Output of a DFT surrogate for known or invented materials:

Compound, Symmetry, System, Theory, Remark, Result
RbIn2GaTh3Sn3(001), "Immm, orthorhombic", -, ML-r2SCAN+rVV10, -, work function 1.62 eV
glassy tellurium hafnium oxynitride (Te0.58Hf0.42O0.8N0.8), -, -, ML-r2SCAN+rVV10, a learned potential made the glass, formation energy -1.50 eV/atom
HgxCd1−xTe (x = 0.625)/In0.1875Al0.8125P0.25Sb0.75 heterostructure on MgS0.3125Te0.6875(001), -, -, ML-HSE06 + spin-orbit coupling, this method failed a lab check, electron barrier from the first layer into the second 0.91 eV
Nb, -, Ti at infinite dilution, ML-r2SCAN, -, heat of solution from its element 0.20 eV
NbW on amorphous Al2O3, -, -, ML-r2SCAN, a learned potential made the glass, unrelaxed work of separation 2.72 J/m²
H4C14I3N2Cl3, "P21/c, monoclinic", -, ML-r2SCAN+rVV10, -, electron effective mass 3.8 m_e
SrCr2O4, "Fd-3m, cubic", -, ML-r2SCAN, -, estimated band gap 2.35 eV
ZnMnGa4S8, "P-4, tetragonal", -, ML-r2SCAN, -, static dielectric constant 8.6
NaLi3SiO4, "I41/a, tetragonal", nitrogen-for-oxygen substitution (N_O), ML-r2SCAN with HSE06 band edges, further charges may be stable, transition level above valence band (+1/0) 1.52 eV
AlGaN2 (000-1)/YPt2 interface, -, -, ML-r2SCAN with HSE06 band edges, this method failed a lab check, electron barrier 1.37 eV
monoclinic Sr2Ru3O10 (100)/orthorhombic P (010) stack, -, -, ML-r2SCAN+rVV10, this method failed a lab check, work of separation 0.61 J/m²
In2Cu17, P63/mmc, -, "ML-r2SCAN, quasi-harmonic to first order", -, mean linear thermal expansion at 300 K by r2SCAN 16.4 10⁻⁶/K
L12 TmIn3 (100)/sulvanite-type Cu3VSe4 (100) contact, -, -, ML-r2SCAN+rVV10 with HSE06 band edges, this method failed a lab check; 4f levels left out, electron barrier 0.45 eV
Zn5C4Se(11-20), "P3m1, trigonal", -, an ML model of the study of adsorption in HSE06 (starting from r2SCAN+rVV10's structures), -, adsorption energy of O by HSE06 0.28 eV
Ti5Ga6Cu4Ru5, "Fm-3m, cubic", -, ML-r2SCAN, -, plasma frequency 2.13 eV
BaFeB4, "I4/mmm, tetragonal", -, ML-r2SCAN, -, shear modulus 84 GPa